Surrogate-model predictions

* zinc-blende GaAs, substitutional arsenic on the gallium sublattice next to a V_Ga vacancy: surrogate HSE06 (remark: shallow levels aren't counted) ε(-1/-2) − E_V 1.19 eV
* 2H-WS2 (P63/mmc), Ta on W's site next to interstitial Mn: ML-estimated HSE06 (remark: shallow levels aren't counted) transition level above valence band (+1/0) 1.17 eV
* zinc-blende BAs, nearest-neighbour pair of Br occupying one As site and As substituting for B: estimated HSE06 (remark: shallow levels aren't counted) +2/+1 level, VBM-referenced 0.77 eV
* h-BN (P63/mmc), Mn_B substitutional defect as a nearest neighbour of substitutional C on the N site: estimated HSE06 (remark: shallow levels aren't counted) transition level above valence band (-1/-2) 5.02 eV
* 2H-MoS2 (P63/mmc), As on S's site next to Y on Mo's site: ML-predicted HSE06 (remark: shallow levels aren't counted) -2/-3 level relative to the VBM 1.29 eV
* rutile SnO2 (P42/mnm), nearest-neighbor pair of Fe at a Sn site and C in place of one O atom: estimated HSE06 (remark: shallow levels aren't counted) transition level for +4/+2 relative to the VBM 1.47 eV
* diamond-cubic Ge, complex of a single Fe interstitial and one Cl atom in an interstitial position at nearest-neighbour separation: estimated HSE06 (remark: shallow levels aren't counted) +2/+1 ionization level above the VBM 0.08 eV
* rutile GeO2, C_O-Si_Ge pair: ML-HSE06 (remark: shallow levels aren't counted) +4/+2 ionization level above the VBM 1.45 eV
* β-Ga2O3 (C2/m), Ta on Ga's site next to Ti on Ga's site: ML-estimated HSE06 (remark: shallow levels aren't counted) transition level above valence band (+2/+1) 3.27 eV
* wurtzite GaN, nearest-neighbour configuration of one Ga atom in an interstitial position and Mo at a site normally held by Ga: ML-estimated HSE06 (remark: shallow levels aren't counted) +4/+3 level, VBM-referenced 0.49 eV
* HfSiO4 (I41/amd), nearest-neighbour configuration of one Ga atom in place of a host O atom and the Ni-on-Hf substitution: ML-HSE06 (remark: shallow levels aren't counted) transition level above valence band (+1/-1) 3.45 eV
* rutile TiO2, substitutional Zn on the Ti site paired with a single Al atom replacing Ti at nearest-neighbour distance: ML-predicted HSE06 (remark: shallow levels aren't counted) transition level above valence band (+1/0) 0.37 eV
* fluorite CeO2, single Sc atom replacing Ce and one Ge atom in place of a host Ce atom side by side: estimated HSE06 (remark: shallow levels aren't counted) E(0/-1) − E_VBM 0.96 eV
* C (Fd-3m), nearest-neighbour configuration of the O_C substitutional defect and the Au_C substitutional defect: ML-HSE06 (remark: shallow levels aren't counted) transition level above valence band (-1/-2) 4.1 eV
* corundum (Al2O3), Ta_Al substitution next to a N interstitial: ML-estimated HSE06 (remark: shallow levels aren't counted) location of ε(-1/-2) above the valence band edge 7.77 eV
* rock-salt MgO, B_Mg substitution next to substitutional chlorine on the oxygen sublattice: ML-HSE06 (remark: shallow levels aren't counted) transition level above valence band (0/-1) 6.04 eV
* rhombohedral LaAlO3 (R-3c), substitutional As on the La sublattice next to Hf in place of one La atom: estimated HSE06 (remark: shallow levels aren't counted) transition level for -1/-3 relative to the VBM 4.77 eV
* zinc-blende InP (F-43m), Zn_In-C_i complex: ML-estimated HSE06 (remark: shallow levels aren't counted) position of the 0/-1 level above the VBM 1.1 eV
* 2H-AlN, silicon at an aluminum site paired with interstitial lithium: ML-predicted HSE06 (remark: shallow levels aren't counted) ε(+2/0) − E_V 4.53 eV
* monoclinic HfO2, Ca occupying one Hf site in the first coordination shell of a single Re atom replacing Hf: ML-HSE06 (remark: shallow levels aren't counted) thermodynamic 0/-1 level above the valence band 3.05 eV
* monoclinic ZrO2, Co_i-Cu_i complex: estimated HSE06 (remark: shallow levels aren't counted) energy of the +1/0 transition above the valence band top 4.48 eV
* wurtzite ZnO (P63mc, no. 186), defect pair of a substitutional iron impurity at the zinc site and interstitial vanadium: ML-HSE06 (remark: shallow levels aren't counted) transition level above valence band (+4/+3) 0.18 eV
* orthorhombic Si2N2O, Fe atom occupying a Si site paired with Ni on the Si site: estimated HSE06 (remark: shallow levels aren't counted) (-2/-3) level measured from the valence band maximum 3.83 eV
* Si, vanadium interstitial paired with a substitutional Bi impurity: estimated HSE06 hybrid DFT (remark: shallow levels aren't counted) E(2+/1+) - E_VBM 0.57 eV
* α-quartz SiO2, one Li atom in an interstitial position as a nearest neighbour of C occupying one Si site: ML-predicted HSE06 (remark: shallow levels aren't counted) transition level for +1/0 relative to the VBM 5.77 eV
* 4H-SiC (P63mc), Ge substituting for C paired with K on the Si site: ML-HSE06 (remark: shallow levels aren't counted) E(+2/+1) − E_VBM 0.53 eV
* fluorite CaF2, Si_Ca substitutional defect immediately neighbouring Y substituting for Ca: ML-estimated HSE06 (remark: shallow levels aren't counted) +1/-1 charge-state transition energy above the VBM 7.99 eV
* bixbyite Sc2O3, F-on-O substitution adjacent to interstitial C: ML-predicted HSE06 (remark: shallow levels aren't counted) (+3/+2) level measured from the valence band maximum 2.59 eV
* Hf0.5Zr0.5O2 in hafnia's polar orthorhombic form, with Hf and Zr in alternate (001) planes, nearest-neighbour pair of W on the Hf sublattice and C substituting for Hf: surrogate HSE06 (remark: shallow levels aren't counted) transition level above valence band (-5/-6) 5.37 eV
* hexagonal La2O3, S_O-Co_i complex: estimated HSE06 (remark: shallow levels aren't counted) ε(0/-1) referenced to the valence band edge 4.61 eV
* zircon, ZrSiO4, vacancy of Si next to interstitial O: ML-estimated HSE06 (remark: shallow levels aren't counted) +1/0 level, VBM-referenced 1.29 eV
* cubic Y<sub>2</sub>O<sub>3</sub>, pair made of a nickel interstitial defect and a vanadium interstitial defect: estimated HSE06 (remark: shallow levels aren't counted) (5+/4+) thermodynamic transition level above the valence band edge 1.19 eV